an ML model of a learned potential predicts that a-Ga9Sb14S77 (at.%) has a mass density (ρ) of 3.04 g/cc.
ML-DFT-r2SCAN predicts that BaAg6Ge2 (P4/mmm) has a ΔEf of -0.18 eV/atom.